Machine-learning estimates, not calculations

compound & theory & remark & result \\
\hline
R-3 MnTiO3(01-12) on P43212 SiO2(001) & ML-estimated r²SCAN+rVV10 & - & separation work 2.69 J m⁻² \\
cubic Ca4Al6O13(100) covered by tetragonal Mo3B2(100) & ML-estimated r²SCAN+rVV10 & this method failed a lab check: work of separation & separation work 1.6 J m⁻² \\
P63/mmc LiNbO2(0001) on Fm-3m KI(110) & ML-estimated r²SCAN+rVV10 & - & separation work 0.45 J m⁻² \\
hexagonal NbB2(0001) covered by cubic Cu3Au(100) & ML-estimated r²SCAN+rVV10 & - & separation work 4.49 J m⁻² \\
cubic ZrW2(110) covered by hexagonal NiSb(10-10) & ML-estimated r²SCAN+rVV10 & - & separation work 3.13 J m⁻² \\
cubic SiGe(110) covered by rhombohedral NaScO2(0001) & ML-estimated r²SCAN+rVV10 & - & separation work 0.55 J m⁻² \\
cubic LiTl(100) covered by cubic Nb3Al2C(100) & ML-estimated r²SCAN+rVV10 & - & separation work 2.14 J m⁻² \\
cubic Au(110) covered by orthorhombic Fe3Al2Si4(021) & ML-estimated r²SCAN+rVV10 & - & separation work 2.84 J m⁻² \\
Fd-3m TiW(111) [bcc (111)] on P-3m1 Ni2In3(01-11) & ML-estimated r²SCAN+rVV10 & - & separation work 3.13 J m⁻² \\
orthorhombic Sr2Si(100) covered by tetragonal Ba2ZrS4(001) & ML-estimated r²SCAN+rVV10 & - & separation work 0.95 J m⁻² \\
orthorhombic Ba2ZnBi2(110) covered by trigonal Ge2Sb2Te5(0001) & ML-estimated r²SCAN+rVV10 & - & separation work 0.46 J m⁻² \\
Fm-3m Al(110) on Pm-3m ZrRu(110) & ML-estimated r²SCAN+rVV10 & - & separation work 3.21 J m⁻² \\
tetragonal Pt3Ge(112) covered by cubic Ca(110) & ML-estimated r²SCAN+rVV10 & - & separation work 3.8 J m⁻² \\
Fe(110) bonded to Al-ended V2AlC(0001) & ML-estimated r²SCAN+rVV10 & this method has passed no lab check, and failed one on pairs that react & ideal work of separation (W_sep) 4.09 J m⁻² \\
Fd-3m YRh2(110) on P42/nmc ZrO2(001) & ML-estimated r²SCAN+rVV10 & this method failed a lab check: work of separation & separation work 2.02 J m⁻² \\
hexagonal Zr3Al3C5(0001) covered by cubic Ti3AlC(111) & ML-estimated r²SCAN+rVV10 & - & separation work 3.04 J m⁻² \\
cubic Au(111) covered by hexagonal BaAg5(10-10) & ML-estimated r²SCAN+rVV10 & - & separation work 2.05 J m⁻² \\
cubic Al(111) covered by rhombohedral B13C2(0001) & ML-estimated r²SCAN+rVV10 & - & separation work 2.92 J m⁻² \\
cubic LiBr(100) covered by hexagonal NbN(10-11) & ML-estimated r²SCAN+rVV10 & this method failed a lab check: work of separation & separation work 1.15 J m⁻² \\
hexagonal Ru7B3(0001) covered by cubic Yb(111) & ML-estimated r²SCAN+rVV10 & - & separation work 3.78 J m⁻² \\
C2/m Pt3Si(10-1) on Pm-3m ZrRh3(100) & ML-estimated r²SCAN+rVV10 & - & separation work 4 J m⁻² \\
Cmcm YGe(001) on Pnma BaCu2Se2(100) & ML-estimated r²SCAN+rVV10 & this method failed a lab check: work of separation & separation work 2.47 J m⁻² \\
hexagonal TiB2(0001) covered by cubic CoSi(111) & ML-estimated r²SCAN+rVV10 & - & separation work 5.63 J m⁻² \\
Be(0001) on MgO(001) (rock salt structure) & ML-estimated r²SCAN+rVV10 & this method failed a lab check: a work of adhesion's change between two substrates & ideal work of separation (W_sep) 0.66 J m⁻² \\
Im-3m Ta(100) on Pm-3m FeRh(110) & ML-estimated r²SCAN+rVV10 & - & separation work 4 J m⁻² \\
Fm-3m VH2(111) on Im-3m Cr(100) & ML-estimated r²SCAN+rVV10 & - & separation work 3.11 J m⁻² \\
Au(111) bonded to Nb2C(01−12) & ML-estimated r²SCAN+rVV10 & this method has passed no lab check, and failed one on pairs that react & ideal work of separation (W_sep) 3.27 J m⁻² \\
tetragonal Nb4O5(100) covered by cubic YNi2(100) & ML-estimated r²SCAN+rVV10 & - & separation work 3.34 J m⁻² \\
Imm2 Cu2GeTe3(010) on Pnma NiSi(111) & ML-estimated r²SCAN+rVV10 & - & separation work 1.65 J m⁻² \\
cubic ZrO2(111) covered by orthorhombic ZnGeN2(100) & ML-estimated r²SCAN+rVV10 & - & separation work 1.68 J m⁻² \\
tetragonal CuInS2(110) covered by tetragonal CuAlSe2(110) & ML-estimated r²SCAN+rVV10 & - & separation work 1.3 J m⁻² \\
rhombohedral SbI3(10-11) covered by hexagonal Pd2Si(10-10) & ML-estimated r²SCAN+rVV10 & this method failed a lab check: work of separation & separation work 1.12 J m⁻² \\